# Predictions of a model fitted to DFT for real and hypothetical materials (not simulated directly)

an ML model of a dielectric-dependent hybrid with spin–orbit coupling run on PbTiO3/SrHf0.25Ti0.75O3 on La0.5Y0.5Al0.5Lu0.5O3(001) (remark: this method failed a lab check) finished: electron barrier from the first layer into the second = 0.21 eV
an ML model of a dielectric-dependent hybrid with spin–orbit coupling run on K0.5Ag0.5TaO3/K0.5Na0.5TaO3 heterostructure grown on SrTiO3(001) (remark: this method failed a lab check) finished: electron barrier from the first layer into the second = 0.04 eV
an ML model of a dielectric-dependent hybrid with spin–orbit coupling run on PbTi0.25Ge0.75O3/CaSnO3 heterostructure grown on LaAl0.75Ga0.25O3(001) (remark: this method failed a lab check) finished: electron barrier from the first layer into the second = 0.97 eV
an ML model of a dielectric-dependent hybrid with spin–orbit coupling run on La0.5Bi0.5ScO3/SrSnO3 heterostructure grown on K0.5Na0.5NbO3(001) (remark: this method failed a lab check) finished: electron barrier from the first layer into the second = -0.78 eV
an ML model of a dielectric-dependent hybrid with spin–orbit coupling run on PbTi0.25Ge0.75O3/La0.5Y0.5ScO3 on LaGaO3(001) (remark: this method failed a lab check) finished: electron barrier from the first layer into the second = 2.79 eV
an ML model of a dielectric-dependent hybrid with spin–orbit coupling run on KTaO3/LaScO3 heterostructure grown on BaSnO3(001) (remark: this method failed a lab check) finished: electron barrier from the first layer into the second = 2.42 eV
an ML model of a dielectric-dependent hybrid with spin–orbit coupling run on BaSnO3/Sr0.5Pb0.5SnO3 heterostructure grown on SrTiO3(001) (remark: this method failed a lab check) finished: electron barrier from the first layer into the second = 0.88 eV
an ML model of a dielectric-dependent hybrid with spin–orbit coupling run on β-Al1.5In0.5O3/β-In0.25Ga1.75O3 heterostructure grown on β-AlGaO3(001) (remark: this method failed a lab check) finished: electron barrier from the first layer into the second = -0.97 eV
an ML model of a dielectric-dependent hybrid with spin–orbit coupling run on PbZr0.25Ti0.75O3/BaHf0.5Ti0.5O3 heterostructure grown on SrTiO3(001) (remark: this method failed a lab check) finished: electron barrier from the first layer into the second = 0.72 eV
an ML model of a dielectric-dependent hybrid with spin–orbit coupling run on PbTiO3/PbTi0.5Ge0.5O3 heterostructure grown on SrSnO3(001) (remark: this method failed a lab check) finished: electron barrier from the first layer into the second = 0.55 eV
an ML model of a dielectric-dependent hybrid with spin–orbit coupling run on KNbO3/Ca0.5Pb0.5HfO3 heterostructure grown on SrTiO3(001) (remark: this method failed a lab check) finished: electron barrier from the first layer into the second = 2.51 eV
an ML model of a dielectric-dependent hybrid with spin–orbit coupling run on LaScO3/YGa0.25Lu0.75O3 heterostructure grown on NdScO3(001) (remark: this method failed a lab check) finished: electron barrier from the first layer into the second = 0.02 eV
an ML model of a dielectric-dependent hybrid with spin–orbit coupling run on NaSbO3/Sr0.5Ca0.5Sn0.25Ti0.75O3 on CaZr0.5Ge0.5O3(001) (remark: this method failed a lab check) finished: electron barrier from the first layer into the second = 1.33 eV
an ML model of a dielectric-dependent hybrid with spin–orbit coupling run on LaScO3/SrSnO3 heterostructure grown on KNbO3(001) (remark: this method failed a lab check) finished: electron barrier from the first layer into the second = -2.46 eV
an ML model of a dielectric-dependent hybrid with spin–orbit coupling run on La0.5Bi0.5ScO3/La0.5Y0.5ScO3 heterostructure grown on KTaO3(001) (remark: this method failed a lab check) finished: electron barrier from the first layer into the second = 1.59 eV
an ML model of a dielectric-dependent hybrid with spin–orbit coupling run on Ba0.5Sr0.5TiO3/PbZrO3 heterostructure grown on LaInO3(001) (remark: this method failed a lab check) finished: electron barrier from the first layer into the second = 0.81 eV
an ML model of a dielectric-dependent hybrid with spin–orbit coupling run on SrSnO3/Ba0.5Ca0.5Hf0.5Ti0.5O3 heterostructure grown on LaInO3(001) (remark: this method failed a lab check) finished: electron barrier from the first layer into the second = 0.76 eV
an ML model of a dielectric-dependent hybrid with spin–orbit coupling run on PbHf0.25Ti0.75O3/K0.5Na0.5NbO3 on NdScO3(001) (remark: this method failed a lab check) finished: electron barrier from the first layer into the second = -0.35 eV
an ML model of a dielectric-dependent hybrid with spin–orbit coupling run on BiAl0.5Sc0.5O3/CaSnO3 heterostructure grown on CaTiO3(001) (remark: this method failed a lab check) finished: electron barrier from the first layer into the second = 0.35 eV
an ML model of a dielectric-dependent hybrid with spin–orbit coupling run on LaScO3/La0.5Y0.5LuO3 on BiScO3(001) (remark: this method failed a lab check) finished: electron barrier from the first layer into the second = 0.71 eV
an ML model of a dielectric-dependent hybrid with spin–orbit coupling run on Ca0.5Pb0.5TiO3/LaAl0.75Sc0.25O3 heterostructure grown on SrTiO3(001) (remark: this method failed a lab check) finished: electron barrier from the first layer into the second = 2.37 eV
an ML model of a dielectric-dependent hybrid with spin–orbit coupling run on β-Al1.25In0.25Ga0.5O3/β-Al0.75Ga1.25O3 heterostructure grown on β-Ga2O3(001) (remark: this method failed a lab check) finished: electron barrier from the first layer into the second = -0.03 eV
an ML model of a dielectric-dependent hybrid with spin–orbit coupling run on LaGaO3/LaAlO3 heterostructure grown on Ca0.5Pb0.5HfO3(001) (remark: this method failed a lab check) finished: electron barrier from the first layer into the second = -0.07 eV
an ML model of a dielectric-dependent hybrid with spin–orbit coupling run on SrZr0.5Sn0.5O3/KTa0.25Sb0.75O3 heterostructure grown on SrSnO3(001) (remark: this method failed a lab check) finished: electron barrier from the first layer into the second = -3.87 eV
an ML model of a dielectric-dependent hybrid with spin–orbit coupling run on PbHf0.75Sn0.25O3/SrTi0.25Ge0.75O3 heterostructure grown on LaAl0.75Sc0.25O3(001) (remark: this method failed a lab check) finished: electron barrier from the first layer into the second = 0.30 eV
an ML model of a dielectric-dependent hybrid with spin–orbit coupling run on β-AlIn0.5Ga0.5O3/β-In0.25Ga1.75O3 heterostructure grown on β-In0.5Ga1.5O3(−201) (remark: this method failed a lab check) finished: electron barrier from the first layer into the second = -0.44 eV
an ML model of a dielectric-dependent hybrid with spin–orbit coupling run on CaSnO3/PbSnO3 heterostructure grown on SrZrO3(001) (remark: this method failed a lab check) finished: electron barrier from the first layer into the second = -0.13 eV
an ML model of a dielectric-dependent hybrid with spin–orbit coupling run on β-AlIn0.25Ga0.75O3/β-Al1.5Ga0.5O3 on β-Ga2O3(010) (remark: this method failed a lab check) finished: electron barrier from the first layer into the second = 0.85 eV
an ML model of a dielectric-dependent hybrid with spin–orbit coupling run on La0.5Bi0.5ScO3/BaTiO3 heterostructure grown on AgNbO3(001) (remark: this method failed a lab check) finished: electron barrier from the first layer into the second = -1.36 eV
an ML model of a dielectric-dependent hybrid with spin–orbit coupling run on NaTa0.25Sb0.75O3/CaZrO3 heterostructure grown on SrTiO3(001) (remark: this method failed a lab check) finished: electron barrier from the first layer into the second = 2.31 eV
an ML model of a dielectric-dependent hybrid with spin–orbit coupling run on K0.5Ag0.5TaO3/CaHf0.5Ti0.5O3 on Ba0.5Ca0.5Hf0.25Sn0.75O3(001) (remark: this method failed a lab check) finished: electron barrier from the first layer into the second = 0.78 eV
an ML model of a dielectric-dependent hybrid with spin–orbit coupling run on β-Al1.25Ga0.75O3/β-Al1.5In0.5O3 heterostructure grown on β-AlGaO3(010) (remark: this method failed a lab check) finished: electron barrier from the first layer into the second = -0.63 eV